Surrogate-model predictions

When Fe at a Zr site paired with Ti substituting for Zr in m-ZrO2 is calculated with surrogate HSE06, the binding energy (attraction positive) for Fe_Zr(-2) + Ti_Zr(-1) → Fe_Zr–Ti_Zr(-3) is -0.26 eV.